# Properties predicted by machine learning

With ML-r2SCAN meta-GGA, we obtain for CoPtGa<sub>4</sub> (P4/mmm) a ΔE<sub>f</sub> with SOC of -0.35 eV/atom.
With ML-r2SCAN meta-GGA, we obtain for samarium(III) selenite (Sm<sub>2</sub>(SeO<sub>3</sub>)<sub>3</sub>) (P-1) a ΔE<sub>f</sub> with SOC of -1.99 eV/atom.
Calculations on Al<sub>7</sub>IrW<sub>12</sub>O<sub>48</sub> (P1) with ML-r2SCAN meta-GGA yield a ΔE<sub>f</sub> with SOC of -2.51 eV/atom.
With ML-r2SCAN meta-GGA, we obtain for TiCrRh4 (F-43m) a ΔE<sub>f</sub> with SOC of -0.36 eV/atom.